Machine-learning estimates, not calculations

At the ML-predicted HSE06 level, a complex of substitutional Sr on the Hf sublattice and a Co interstitial in monoclinic HfO2 in P21/c (remark: shallow levels aren't counted) shows a ε(+1/0) above the valence band maximum of 1.94 eV.
At the surrogate r2SCAN level, interstitial Fe in charge state 0 in ZrO2 (tetragonal) shows a migration energy of 1.6 eV.
According to ML-predicted HSE06, a nearest-neighbor pair of a Sc atom occupying a Si site and As in place of one C atom in 4H-SiC (remark: shallow levels aren't counted) has a thermodynamic charge transition level (+1/0) from the valence band of 0.36 eV.
At the ML-predicted HSE06 level, a single N atom replacing O directly beside the Cu_Ga substitutional defect in β-Ga2O3 in C2/m (remark: shallow levels aren't counted) shows a location of ε(+2/+1) above the valence band edge of 1.88 eV.